Estimates from a network trained on simulations for real and hypothetical materials (not simulated directly).

When Be3SSe2 (100) [Imm2, no. 44] is calculated with ML-r2SCAN+rVV10, the E_vac − E_VBM is 6.39 eV.